Learned estimates of DFT results for materials that may not exist (not simulated directly)

Calculations on amorphous Hf80Te20 oxide with ML-r2SCAN+rVV10 (remark: a learned potential made the glass) yield a Young's modulus of elasticity of 116 GPa.

With ML-r2SCAN+rVV10, we obtain for amorphous zinc tellurium germanium oxide (Te/(Zn+Te+Ge) = 0.33, Ge/(Zn+Te+Ge) = 0.14) (remark: a learned potential made the glass) a Young's modulus of elasticity of 62 GPa.

Calculations on amorphous Fe-Y-Mo (25 at.% Y and 15 at.% Mo, balance Fe) with ML-DFT-r2SCAN (remark: a learned potential made the glass; the modulus is about 15% above a fully relaxed glass's) yield a Young's modulus of elasticity of 80 GPa.

With ML-r2SCAN+rVV10, we obtain for amorphous As-Te (43 at.% Te, balance As) (remark: a learned potential made the glass) a Young's modulus of elasticity of 21.0 GPa.

Calculations on amorphous Fe78B17Zr5 with ML-DFT-r2SCAN (remark: a learned potential made the glass; the modulus is about 15% above a fully relaxed glass's) yield a Young's modulus of elasticity of 159 GPa.

With ML-DFT-r2SCAN, we obtain for amorphous Fe81B13C6 (remark: a learned potential made the glass; the modulus is about 15% above a fully relaxed glass's) a Young's modulus of elasticity of 169 GPa.

Calculations on amorphous In53Ga28Sn19 oxide with ML-r2SCAN+rVV10 (remark: a learned potential made the glass) yield a Young's modulus of elasticity of 115 GPa.

Calculations on amorphous In61Ge34S5 oxide with ML-r2SCAN+rVV10 (remark: a learned potential made the glass) yield a Young's modulus of elasticity of 92 GPa.

Calculations on amorphous Ge-B-Fe (34 at.% B and 29 at.% Fe, balance Ge) with ML-DFT-r2SCAN (remark: a learned potential made the glass; the modulus is about 15% above a fully relaxed glass's) yield a Young's modulus of elasticity of 115 GPa.

With ML-r2SCAN+rVV10, we obtain for amorphous Ge-Sb-Se (31 at.% Sb and 22 at.% Se, balance Ge) (remark: a learned potential made the glass) a Young's modulus of elasticity of 42.2 GPa.

Calculations on amorphous Ge37Se28Te35 with ML-r2SCAN+rVV10 (remark: a learned potential made the glass) yield a Young's modulus of elasticity of 21.5 GPa.

Calculations on amorphous gallium barium oxide (Ga0.84Ba0.16O1.42) with ML-r2SCAN+rVV10 (remark: a learned potential made the glass) yield a Young's modulus of elasticity of 86 GPa.

With ML-r2SCAN+rVV10, we obtain for amorphous strontium lanthanum oxide (La/(Sr+La) = 0.28) (remark: a learned potential made the glass) a Young's modulus of elasticity of 55 GPa.

With ML-r2SCAN+rVV10, we obtain for amorphous niobium lanthanum oxide (La/(Nb+La) = 0.28) (remark: a learned potential made the glass) a Young's modulus of elasticity of 72 GPa.

With ML-r2SCAN+rVV10, we obtain for amorphous AlLaHfON (22.3 at.% Al, 17.4 at.% La, 4.9 at.% Hf, 27.7 at.% O and 27.7 at.% N) (remark: a learned potential made the glass) a Young's modulus of elasticity of 113 GPa.

With ML-r2SCAN+rVV10, we obtain for amorphous Ni34Zr31La28Si7 oxide (remark: a learned potential made the glass) a Young's modulus of elasticity of 101 GPa.

Calculations on amorphous boron tellurium silicon oxide (Te/(B+Te+Si) = 0.3, Si/(B+Te+Si) = 0.09) with ML-r2SCAN+rVV10 (remark: a learned potential made the glass) yield a Young's modulus of elasticity of 41.9 GPa.

Calculations on amorphous lanthanum calcium oxide (Ca/(La+Ca) = 0.43) with ML-r2SCAN+rVV10 (remark: a learned potential made the glass) yield a Young's modulus of elasticity of 70 GPa.

Calculations on amorphous In29Se53Te18 with ML-r2SCAN+rVV10 (remark: a learned potential made the glass) yield a Young's modulus of elasticity of 27.6 GPa.

With ML-r2SCAN+rVV10, we obtain for amorphous Ge30Te28Se42 (remark: a learned potential made the glass) a Young's modulus of elasticity of 17.8 GPa.

With ML-r2SCAN+rVV10, we obtain for amorphous silicon boron zinc oxide (B/(Si+B+Zn) = 0.19, Zn/(Si+B+Zn) = 0.09) (remark: a learned potential made the glass) a Young's modulus of elasticity of 53 GPa.

With ML-DFT-r2SCAN, we obtain for amorphous Fe-P-Hf (28 at.% P and 10 at.% Hf, balance Fe) (remark: a learned potential made the glass; the modulus is about 15% above a fully relaxed glass's) a Young's modulus of elasticity of 148 GPa.

Calculations on amorphous Ta66Te34 oxide with ML-r2SCAN+rVV10 (remark: a learned potential made the glass) yield a Young's modulus of elasticity of 74 GPa.

Calculations on amorphous S-Se-Ge-Ag (30 at.% Se, 26 at.% Ge and 10 at.% Ag, balance S) with ML-r2SCAN+rVV10 (remark: a learned potential made the glass) yield a Young's modulus of elasticity of 22.7 GPa.